Machine-learning estimates, not calculations

Formula & Symmetry & System & Functional & Remark & Transition level above valence band (+1/0) [eV] \\
\hline
monoclinic HfO2 & P21/c & interstitial Ni atom adjacent to substitutional F on the O site & estimated HSE06 & shallow levels aren't counted & 4.98 \\